Machine-learning estimates, not calculations

Q: What does ML-estimated hybrid DFT (HSE06) give for Ta on Ga's site next to a vacancy of O in β-Ga2O3 (C2/m)?
A: The binding energy (positive if they attract) (Ta_Ga(+1) + v_O(0) → Ta_Ga–v_O(+1)) is -0.02 eV.

Q: What does ML-estimated hybrid DFT (HSE06) give for Cu_Hf-Nb_Hf in monoclinic HfO₂ (P2₁/c, No. 14) (remark: shallow levels aren't counted)?
A: The transition level above valence band (-3/-4) is 5.23 eV.

Task: estimate the ML-predicted hybrid DFT (HSE06) result for P_O-Cuᵢ in m-ZrO₂.
Answer: binding energy (positive if they attract) (Fermi level at the host's own trapped hole's level) -3.01 eV

Task: estimate the ML-hybrid DFT (HSE06) result for Ca on Zn's site next to interstitial H in ZnTe (F-43m).
Answer: binding energy (positive if they attract) (Fermi level at the conduction band's bottom) 0.19 eV